Approximate values from a learned model for possibly hypothetical materials (not calculations).

With ML-HSE06+SOC, we obtain for the InGaAs (In fraction 0.375)/ZnS$_{0.3125}$Se$_{0.125}$Te$_{0.5625}$ heterojunction on a (110) InP substrate (remark: this method failed a lab check) a hole barrier from the first layer into the second of 0.43 eV. Calculations on the GaAsSb (Sb fraction 0.3125)/InAlP (In fraction 0.5) heterojunction on a (001) GaAs substrate with ML-HSE06+SOC (remark: this method failed a lab check) yield a hole barrier from the first layer into the second of 1.25 eV.